Surrogate-model predictions for known or invented materials

Q: What does ML-r²SCAN give for monoclinic ordered RhP0.5Sb0.5 (P21/m)?
A: The density is 9.1 g/cm^3.

Task: estimate the ML-r²SCAN result for monoclinic CaPt2Ag2 (P21/m).
Answer: σ_abs/V for a small spherical nanoparticle in water at λ = 400–700 nm 19 μm²/μm³

Q: What does ML-r²SCAN give for orthorhombic Be3WN4 (Pmn21) (at 300 K)?
A: The percentage of the inverse lifetime of heat-carrying phonons due to four-phonon collisions is 2.0.

Q: What does ML-r2SCAN+U+rVV10 give for orthorhombic CaPbFeAlO5 (P212121)?
A: The net magnetization is 0.00 T.

Q: What does ML-r²SCAN give for monoclinic La3IrSb2 (C2/m)?
A: The ρ0λ along the best axis is 63 ×10⁻¹⁶ Ω m².

Q: What does ML-r²SCAN give for orthorhombic NaRh3 (Cmcm)?
A: The cell volume per atom is 16 A^3/atom.

Task: estimate the ML-r²SCAN result for orthorhombic Ca4Mg3AgIrAu7 (Amm2).
Answer: optical reflectivity R at 550 nm 64 %

Q: What does ML-r2SCAN and HSE06 give for rhombohedral CaRhF6 (R-3)?
A: The refractive index anisotropy (Δn) is 0.02.

Q: What does ML-r2SCAN+rVV10 with HSE06 band edges give for a hydrogen interstitial (H(i)) in monoclinic Ag2HgGeTe2S2 (C2) (remark: further charges may be stable)?
A: The E_CBM - E(0/1+) is 0.0 eV.

Task: estimate the ML-r²SCAN result for tetragonal Sc4AgBiSe6S2 (P-4n2) (at 300 K).
Answer: median mean free path Λ of thermal energy carriers 7 nm

Q: What does ML-r²SCAN give for W2Pd5Ir2 (P-1)?
A: The root-mean-square Fermi velocity is 3.2 ×10⁵ m/s.

Task: estimate the ML-r²SCAN result for ZrNiAg5 (P4/mmm).
Answer: σ_abs/V for a small spherical nanoparticle in water at λ = 700–1350 nm 5.1 μm²/μm³

Q: What does ML-r2SCAN+rVV10 give for AgBi3 (Pm)?
A: The magnetic moment per atom is 0.00 μB per atom.

Q: What does ML-r2SCANh give for tetragonal Ga19BiN20 (I-4)?
A: The magnetic moment per atom is 0.00 μB per atom.

Task: estimate the ML-r²SCAN result for orthorhombic Sc2V7Si3C2 (Pmna).
Answer: tensile modulus 264 GPa

Q: What does ML-r²SCAN give for BaLiIr2Ru2Pt (R3m) (remark: probably metallic, and in good metals electrons carry most of the heat)?
A: The minimum phonon thermal conductivity is 0.64 W/m·K.